{"compound": "Ni₅Sc", "space_group": "#191", "method": "ML-r²SCAN", "remark": "without LO-TO splitting", "ω_max(Γ) [cm^-1]": 352}
{"compound": "FeEuO₃", "space_group": "#62", "method": "ML-r²SCAN+U", "remark": "without LO-TO splitting", "ω_max(Γ) [cm^-1]": 639}
{"compound": "Ce₂S", "space_group": "#12", "method": "ML-r²SCAN", "remark": "without LO-TO splitting", "ω_max(Γ) [cm^-1]": 223}
{"compound": "Ga₂SiSe", "space_group": "#122", "method": "ML-r²SCANh", "remark": "without LO-TO splitting", "ω_max(Γ) [cm^-1]": 412}